{"compound": "calcium nitride fluoride (Ca2NF)", "space_group": "I4_1/amd, #141", "method": "ML-r2SCAN", "mean lattice thermal conductivity with one isotope of each element at 300 K by the Boltzmann equation in r2SCAN [W/(m K)]": 7}
{"compound": "Ga2SiTe", "space_group": "I-42d, #122", "method": "ML-r2SCAN", "electronic permittivity by r2SCAN": 12}
{"compound": "monolayer WSe2 on TaS2", "method": "ML-r2SCAN+rVV10", "unrelaxed work of separation [J/m²]": 0.4}
{"compound": "CdSe–Al0.4375Ga0.5625As0.0625Sb0.9375 heterointerface grown on GaSb(001)", "method": "ML-HSE06 with spin–orbit coupling", "remark": "this method failed a lab check", "hole barrier from the first layer into the second [eV]": -1.3}
{"compound": "Gd3IrTe2", "space_group": "P2_1/m, #11", "system": "(100) surface", "method": "ML-r2SCAN", "adsorption energy of O by r2SCAN [eV]": -2.2}
{"compound": "LiFe4N4", "space_group": "I4/m, #87", "system": "single Fe ↔ N site swap, charge: 0", "method": "ML-r2SCAN", "energy to exchange two nearby atoms [eV]": 4.8}
{"compound": "Ca3Al3NbSi2O14", "space_group": "P321, #150", "system": "P incorporated on the Si sublattice", "method": "ML-r2SCAN with HSE06 band edges", "remark": "further charges may be stable", "transition level above valence band (+1/0) [eV]": 4.5}
{"compound": "cubic Si (111)/hexagonal ZnO (10-10) heterostructure", "method": "ML-r2SCAN+rVV10 with HSE06 band edges", "valence offset (film less substrate) [eV]": 2.2}
{"compound": "glassy Hf0.08C0.92 (density 3.084 g/cm³)", "method": "ML-r2SCAN+rVV10", "remark": "a learned potential made the glass", "formation energy [eV/atom]": 0.6}
{"compound": "LiYSeS", "space_group": "R3m, #160", "system": "(11-20) surface", "method": "ML-r2SCAN+rVV10", "ionization potential [eV]": 5.4}
{"compound": "Ba3SrLa2Tl2In6", "space_group": "Imm2, #44", "method": "ML-r2SCAN", "shear modulus [GPa]": 20}
{"compound": "Ca8MgAl4GaRh3", "space_group": "R3m, #160", "method": "ML-r2SCAN", "predicted band gap [eV]": 0.0}